Values estimated by a neural network for real and hypothetical materials (not calculations).

With ML-DFT (r2SCAN), we obtain for Pd2Ni3 (space group I4/mmm) a P-wave velocity VP of 5.32 km/s.

Calculations on Ti8IrOsC2N2 (space group C2) with ML-DFT (r2SCAN) yield a P-wave velocity VP of 6.98 km/s.

With ML-r2SCAN+rVV10, we obtain for CuTeSe3 (space group I4/m) a P-wave velocity VP of 2.71 km/s.

With ML-DFT (r2SCAN), we obtain for AuMn4Bi8 (space group I4/mmm) a P-wave velocity VP of 2.56 km/s.

With ML-DFT (r2SCAN), we obtain for ScNi5Ge2 (space group Immm) a P-wave velocity VP of 5.71 km/s.

With ML-r2SCAN+rVV10, we obtain for C22H32Li2O16 (space group P-1) a P-wave velocity VP of 4.39 km/s.

Calculations on Ca3TaMn3In2N12 (space group F-43m) with ML-DFT (r2SCAN) yield a P-wave velocity VP of 6.03 km/s.

With ML-DFT (r2SCAN), we obtain for CeCo2Ru (space group R-3m) a P-wave velocity VP of 4.43 km/s.

With ML-DFT (r2SCAN), we obtain for Sc3IrO7 (space group Cmcm) a P-wave velocity VP of 7.15 km/s.

Calculations on TeSc3Si8 (space group P3m1) with ML-DFT (r2SCAN) yield a P-wave velocity VP of 6.73 km/s.

Calculations on LaHf3Ta4 (space group P63mc) with ML-DFT (r2SCAN) yield a P-wave velocity VP of 3.58 km/s.

Calculations on RbC2N2Cl3 (space group Pmmn) with ML-r2SCAN+rVV10 yield a P-wave velocity VP of 3.00 km/s.

Calculations on SrNi3N2 (space group P-1) with ML-DFT (r2SCAN) yield a P-wave velocity VP of 5.11 km/s.

Calculations on Y9Mg3Cu2Ag6Au4 (space group P-62m) with ML-DFT (r2SCAN) yield a P-wave velocity VP of 3.73 km/s.

Calculations on TaRhSe5 (space group Cmcm) with ML-r2SCAN+rVV10 yield a P-wave velocity VP of 3.03 km/s.

With ML-DFT (r2SCAN), we obtain for WNi12Al3 (space group P4/mmm) a P-wave velocity VP of 6.34 km/s.